crystal & theory & remark & Φ$_{m}$,eff [eV] \\
\hline
AgZr on amorphous HfO2 & ML-r2SCAN & a learned potential made the glass; this method failed a lab check & 3.58 \\
ZrO$_{2}$ covered by FeIn & ML-r2SCAN & a learned potential made the glass; this method failed a lab check & 4.08 \\
Al$_{2}$O$_{3}$ covered by largely disordered BaBi & ML-r2SCAN & a learned potential made the glass; this method failed a lab check & 3.38 \\
Ga3Ba on amorphous HfO2 & ML-r2SCAN & a learned potential made the glass; this method failed a lab check & 3.30 \\